Machine-learning estimates, not calculations

| Formula | Theory | Remark | Result |
|---|---|---|---|
| Nb₃Au(100)/tantalum diboride (0001) interface | ML-predicted r2SCAN+rVV10 | - | work of separation (WoS) 5 J m⁻² |
| Ti₂AlC(0001)/praseodymium oxytelluride (103) interface | ML-predicted r2SCAN+rVV10 | this method failed a lab check: work of separation | work of separation (WoS) 2.1 J m⁻² |
| bismuth oxyselenide (112)/zirconium disulfide (0001) interface | ML-predicted r2SCAN+rVV10 | - | work of separation (WoS) 0.4 J m⁻² |
| Fm-3m ErSb(100) on Cmcm BaPd(010) | ML-predicted r2SCAN+rVV10 | - | work of separation (WoS) 1 J m⁻² |
| hafnium carbide (100)/tin dioxide (110) interface | ML-predicted r2SCAN+rVV10 | this method failed a lab check: work of separation | work of separation (WoS) 1.5 J m⁻² |
| Ba(110) on CaMoO4(112) (scheelite structure) | ML-predicted r2SCAN+rVV10 | this method failed a lab check: a work of adhesion's change between two substrates | interfacial cleavage energy 1.3 J m⁻² |
| dicobalt silicide (101)/hexagonal cadmium selenide (101̄0) interface | ML-predicted r2SCAN+rVV10 | this method failed a lab check: work of separation | work of separation (WoS) 1.8 J m⁻² |
| platinum(100)/aluminum nitride (101̄0) interface | ML-predicted r2SCAN+rVV10 | this method failed a lab check: work of separation | work of separation (WoS) 2.7 J m⁻² |
| Fm-3m Co(111) on Pm-3m HfIr3(100) | ML-predicted r2SCAN+rVV10 | - | work of separation (WoS) 4.8 J m⁻² |
| Zr₅Al₃C(101̄1)/titanium ditelluride (0001) interface | ML-predicted r2SCAN+rVV10 | - | work of separation (WoS) 1.5 J m⁻² |
| Sr₃SnO(100)/Ba₃GeO(010) interface | ML-predicted r2SCAN+rVV10 | this method failed a lab check: work of separation | work of separation (WoS) 1 J m⁻² |
| indium(110)/CaGeN₂(110) interface | ML-predicted r2SCAN+rVV10 | this method failed a lab check: work of separation | work of separation (WoS) 1 J m⁻² |
| SnF₃(111)/boron subphosphide (011̄2) interface | ML-predicted r2SCAN+rVV10 | - | work of separation (WoS) 2.2 J m⁻² |
| Fm-3m Au(100) on Im-3m Ra(110) | ML-predicted r2SCAN+rVV10 | - | work of separation (WoS) 2.1 J m⁻² |
| indium monotelluride (100)/iridium monosilicide (011) interface | ML-predicted r2SCAN+rVV10 | - | work of separation (WoS) 1.3 J m⁻² |
| aluminum(110)/Cu₂ZnSiTe₄(110) interface | ML-predicted r2SCAN+rVV10 | this method failed a lab check: work of separation | work of separation (WoS) 0.9 J m⁻² |
| P4/mmm MnPt(110) on P-3m1 Ho2O2Se(0001) | ML-predicted r2SCAN+rVV10 | this method failed a lab check: work of separation | work of separation (WoS) 1.7 J m⁻² |
| titanium aluminide (001)/titanium diboride (0001) interface | ML-predicted r2SCAN+rVV10 | - | work of separation (WoS) 8.1 J m⁻² |
| yttrium monosilicide (001)/TiGa₃(112) interface | ML-predicted r2SCAN+rVV10 | - | work of separation (WoS) 2 J m⁻² |
| dititanium nitride (110)/thallium(III) fluoride (010) interface | ML-predicted r2SCAN+rVV10 | this method failed a lab check: work of separation | work of separation (WoS) 7.6 J m⁻² |
| I-42m V3S(110) on R-3m NaTlO2(10-14) | ML-predicted r2SCAN+rVV10 | this method failed a lab check: work of separation | work of separation (WoS) 3.1 J m⁻² |
| Nb₄O₅(100)/magnesium dititanate (001) interface | ML-predicted r2SCAN+rVV10 | this method failed a lab check: work of separation | work of separation (WoS) 2.6 J m⁻² |
| lithium bromide (110)/potassium magnesium fluoride (100) interface | ML-predicted r2SCAN+rVV10 | - | work of separation (WoS) 0.5 J m⁻² |
| P42/nmc Nb4O5(201) on Fd-3m Ag2MoO4(111) | ML-predicted r2SCAN+rVV10 | this method failed a lab check: work of separation | work of separation (WoS) 1.7 J m⁻² |